| formula | functional | estimated second layer's gap [eV] |
|---|---|---|
| Si0.6875Ge0.1875Sn0.125/Ge interface, pseudomorphic on Ge(110) | ML-HSE06 + spin-orbit coupling | 0.71 |
| Si0.375Ge0.625/In0.875Al0.125As0.125P0.875 interface, pseudomorphic on Al0.9375Ga0.0625Sb(001) | ML-HSE06 + spin-orbit coupling | 0.87 |